These calculated values have been blurred a little, so none is exact.

Within approximate DFT-r2SCAN, the minimum computed energy of the pair at 4.41 Å relative to the pair at its shortest separation (total charge -2) for the (Be_Ga + N_O) complex in β-Ga2O3 (C2/m) comes to -0.89 eV.
Q: What is the approximate DFT-HSE06 (+2/+3) triple donor level above the valence band for the (C_Si + F_C) complex in 4H-CSi (P6_3mc)? A: 0.87 eV.
Question: For rhombohedral BaTiO3(11-20) covered by cubic Rb2Se(110), what is the barrier height for electrons going from BaTiO3 to Rb2Se in approximate r2SCAN+rVV10 with HSE06 band edges? Answer: 0.88 eV.
Q: What is the approximate DFT-r2SCAN barrier height for holes going from GaAs to Ge for the interface of GaAs on Ge(110)? A: about -0.51 eV.
The approximate r2SCAN+rVV10 with HSE06 band edges data give the EF − Ev at the interface for the orthorhombic RuB2(110)/orthorhombic Sb2S3(100) interface (remark: this method failed a lab check: a barrier's change between two metals on one substrate) as 1.03 eV.
For a Σ3(112) grain boundary in W with B in hole 1 and Si for its tight atom, in a 2-fold cell, the ΔE_seg per defect at the approximate r2SCAN (Ansatz, relaxing) level of theory is about -1.07 eV.
For He migration by the interstitial mechanism in BN (F-43m, zinc-blende, charge 0), the energy barrier for three-dimensional migration expected from approximate DFT-r2SCAN is 2.38 eV.
If approximate r2SCAN+rVV10 with HSE06 band edges is used for rhombohedral NaTmS2(10-14) covered by cubic BaS(100) (remark: 4f levels left out), the resulting barrier height for holes going from BaS to NaTmS2 is 1.4 eV.
With the approximate DFT-HSE06 functional, the E_seg (relative to bulk In0.5Al0.5As) for Se in place of As at the interface of In0.5Al0.5As on In0.5Ga0.5As(001) (1.44×10¹⁴ per cm²) works out to -0.09 eV.
Using approximate DFT-HSE06, we find that the (−1/0) acceptor level below the conduction band for the (As_B + Si_B) complex in zincblende AsB is 0.4 eV.
In approximate DFT-HSE06, the E_seg (relative to bulk Si0.5Ge0.5) associated with O as an interstitial at the interface of Si0.5Ge0.5 on Ge(001) (1.55×10¹⁴ per cm²) (remark: the alloy is an ordered stand-in) is about 0.03 eV.
We report the approximate r2SCAN+rVV10 work of separation per unit area for rutile CoF2(101) deposited on hexagonal BaNiO3(10-10) as about 0.51 J m⁻².
In approximate DFT-r2SCAN, the impurity energy at the interface relative to the Ge interior associated with the Ge/Si(111) heterojunction with Be on an interfacial Ge or Si site (1.95·10¹⁴ at./cm²) is about 0.12 eV.
With exchange and correlation described by approximate r2SCAN+rVV10 with HSE06 band edges, the barrier height for electrons going from BiI3 to SnS2 for a vertical SnS2/BiI3 heterostructure of monolayers is about -0.42 eV.
Applied to a vertical Cu2WS4/InSe heterostructure of monolayers (remark: this method failed a lab check: barrier for holes), approximate r2SCAN+rVV10 with HSE06 band edges gives the barrier height for holes going from InSe to Cu2WS4 as 0.04 eV.
For F on O's site next to a vacancy of O in rutile SnO2 (P42/mnm), the approximate DFT-HSE06 metastable (+2/+3) triple donor level below the conduction band is about 1.10 eV.
With exchange and correlation described by approximate DFT-r2SCAN, the ΔG_seg at grain boundaries for C in Co at 750 K is about -0.99 eV.
